Estimates, from a fitted model

ML-estimated Young's modulus E [GPa]
ScRh3B0.81C0.19 = 244
Hf3SnSi2 = 204
Ta0.92Cr0.08C = 498
ZnYInTe4 = 42.1
Fe2.3Ge1.7N0.86 = 186
Cd3N2 = 106
FeI3 = 20.1
MnGaCu2 (Fm-3m, cubic) = 113
TbRu2CAl = 185
Sc2Co3Sn3 = 158
RhDyTaHfZrC5 = 328
LiPrO2 (I41/amd) = 130
Fe2.6Ge1.4Hg0.95 = 131
Ti0.33Co0.315Fe0.135Al0.22 = 227
Ag2Ga0.01Ge0.99Te3 = 30.9
FB2 = 76